Neural-network predictions for known or invented materials:

We ran an ML model of a dielectric-dependent hybrid with spin–orbit coupling on the SrZr₀.₇₅Hf₀.₂₅O₃/Ba₀.₅Ca₀.₅ZrO₃ heterojunction, coherently strained to (001)-oriented LaInO₃ (remark: this method failed a lab check) and found that its electron barrier from the first layer into the second is -0.42 eV.
When a-Ta₀.₆₂Ti₀.₂₂Hf₀.₁₆Ox is calculated with ML-r²SCAN+rVV10 (remark: a learned potential made the glass), the Young's modulus is 103 GPa.
We ran ML-r²SCAN with HSE06 band edges on Si on Al's site in Ca3AlP3 (P63/m) (remark: further charges may be stable) and found that its transition level above valence band (+1/0) is 1.61 eV.
When a-Zr₀.₇₃Si₀.₂₁Bi₀.₀₆Ox is calculated with ML-r²SCAN with HSE06's shift (remark: a learned potential made the glass; this method failed a lab check), the predicted Tauc gap is 4.94 eV.
We ran ML-r²SCAN with HSE06's shift on amorphous Zr71Y29 oxide (remark: a learned potential made the glass; this method failed a lab check) and found that its predicted Tauc gap is 5.16 eV.
When Nb₅YK₂O₁₅ (P4/mbm) is calculated with ML-HSE06, the predicted band gap is 3.40 eV.
We ran ML-r²SCAN+rVV10 on ruthenium aluminide (100) (Pm3̄m)/lanthanum vanadate (001) (P2₁/c) (remark: this method failed a lab check) and found that its work of separation is 1.76 J/m².
When Si0.71875Ge0.28125/ZnS0.875Te0.125 on Si0.5Ge0.5(001) is calculated with ML-HSE06 with spin–orbit coupling (remark: this method failed a lab check), the hole barrier from the first layer into the second is 0.93 eV.
We ran ML-r²SCAN+rVV10, from the Fermi surface on AlMnSr₂Se₅ (Cmcm) and found that its mean plasma frequency is 1.19 eV.
We ran ML-r²SCAN+rVV10 on a-Ta–Si–C (17 at.% Ta, 34 at.% Si and 49 at.% C, ρ = 1.552 g/cm³) (remark: a learned potential made the glass) and found that its Young's modulus is 93 GPa.
We ran ML-r²SCAN on the (213̄0) surface plane of Cu₃Pt₉B₅ (P6̄2m) and found that its work function is 5.09 eV.
When Li2Ag2GeO4 (P-1) is calculated with ML-r²SCAN (remark: without LO-TO splitting), the highest zone-center phonon is 764 cm⁻¹.